crystal & symmetry & functional & remark & glass limit of κ_lat [W/m-K] \\
\hline
La2ScAl3Zn6 & P321 & ML-DFT (r2SCAN) & probably metallic, and in good metals electrons carry most of the heat & 0.78 \\